Estimates, from a fitted model

Table. ML-estimated band gap [eV].
SrGeS3: 3.0
Y2CoTiO6: 1.9
Tl2Hg3Se3.2S0.8: 1.5
Hf0.9Fe0.1S2: 1.7
CrSb1.94Bi0.06Br2O11: 2.6
CeSeI (Pbca, No. 61): 2.4
Cs2Ti2PdSe6: 0.71
Ge0.76Si0.24O2: 5.7